Machine-learning estimates, not calculations

1. film of Rh (001) on NiSi2 (110): surrogate r2SCAN+rVV10 (remark: this method has passed no lab check, and failed one on pairs that react) ideal work of separation 4.7 J m-2
2. Nb3B4 (001) (Immm) deposited on FeRh (110) (Pm-3m): surrogate r2SCAN+rVV10 ideal work of separation 3.9 J m-2